Approximate values from a learned model for known or invented materials (not simulated directly):

When LiPb2PaS5 (Cmc2_1, no. 36) is calculated with ML-r2SCAN+rVV10, the predicted band-gap energy is 1.39 eV.